# ML estimates for materials that may not exist (not simulated directly)

## orthorhombic Nb2B3(010) on rhombohedral CdCN2(01-12)
ML-r2SCAN+rVV10 with HSE06 band edges results
remark: this method failed a lab check
Schottky barrier to the conduction band: 1.46 eV

## Co1 F6 Rb3 (C2/m)
ML-r2SCAN+U and HSE06 results
electronic contribution to the dielectric constant: 2.14

## Li6Fe3Pd6Au8 (I4/mcm)
ML-DFT-r2SCAN results
unscreened plasma frequency: 3.61 eV

## cubic Ir(111) on cubic ScAuSn(110)
ML-r2SCAN+rVV10 with HSE06 band edges results
remark: this method failed a lab check
Schottky barrier to the conduction band: 0.21 eV

## Ba1 Ni1 O6 Sr1 U1 (P1)
ML-DFT-r2SCAN results
isotropic average of the lattice thermal conductivity tensor at 300 K without isotopic disorder (phonon Boltzmann equation, r2SCAN meta-GGA): 2.35 W/(m·K)

## Ni2 Ta1 (10-11) (P6_3/mmc)
ML-DFT-r2SCAN results
E_surf: 2.78 J m⁻²

## Al1 Au1 C2 Ta4 (P-6m2)
ML-DFT-r2SCAN results
ΔEf: -0.52 eV/atom

## Al3 C3 Y1 (21-30) (P6_3mc)
ML-r2SCAN+rVV10 results
ionisation energy: 4.03 eV

## Cu2 O5 Ti2 (111) (P-1), from the bulk band edges
ML-DFT-r2SCAN results
ionisation energy: 5.36 eV

## Al5 Mo2 Ni2 Pt3 Sr1 (P4/mmm)
ML-DFT-r2SCAN results
incompressibility: 126 GPa

## Re(0001) coating on B-type pentoxide-structured Ta2O5(100)
ML-r2SCAN+rVV10 with HSE06 band edges results
Schottky barrier to the conduction band: 1.13 eV

## Ag3 Nb1 S4 (P-43m), tungsten-for-niobium substitution
ML-r2SCAN+rVV10 with HSE06 band edges results
remark: further charges may be stable
acceptor ionization energy (0/−): 2.38 eV